At the ML-r²SCAN shifted to the HSE06 gap level, NpLi₁₈IO₁₇ (space group P4/mcc) shows an optical anisotropy Δn (589 nm) of 0.034. At the ML-r²SCAN+rVV10 level, ZnY₅P₃ (space group P6₃/mcm) shows a volume of 22.6 A^3/atom. At the ML-r²SCAN level, Hf₇Ag₅Y (space group Imm2) shows an elastic constant C44 of 45.9 GPa. At the ML-r²SCAN level, Ga₆Pd₃Sc₂ (space group P6̄2m) shows an interband part of Im ε(ω) at a photon energy of 1.5 eV of 25.7. At the ML-r²SCAN shifted to the HSE06 gap level, NaIO3 (space group R3m) shows a n (E ∥ c, λ = 589 nm) of 1.83. At the ML-r²SCAN+rVV10 level, MgCu₂(100) covered by RbAlF₄(001) shows a shortest nearest-neighbor distance across the interface of 3.27 Å. At the ML-HSE06 level, NO₂PF₆ (space group Cccm) shows an estimated smallest direct band-gap energy Eg,dir of 5.64 eV. According to ML-r²SCAN, Bi₃GaCr₂Ca₂Te₄O₁₈(100) surface (space group C2/c) (from the bulk band edges) has an E_vac − E_CBM of 2.72 eV. At the ML-r²SCAN+rVV10 level, a neutral Sb vacancy in Bi2SbS2 (space group C2/m) (Sb-rich) shows an unrelaxed E_form of 2.03 eV. At the ML-HSE06 + spin-orbit coupling level, AlAs0.75Sb0.25/In0.3125Al0.6875As0.8125Sb0.1875 on In0.5625Al0.4375Sb(001) shows an estimated energy gap of In₀.₃₁₂₅Al₀.₆₈₇₅As₀.₈₁₂₅Sb₀.₁₈₇₅ of 0.526 eV. According to ML-r²SCAN, Rh₂GaTlF₁₂ (space group R3̄) has a Fröhlich α (electrons) of 3.57. According to ML-r²SCAN, SnFePdTi (space group I4̄m2) has a mean interband ε″ (800–2500 nm) of 33.5.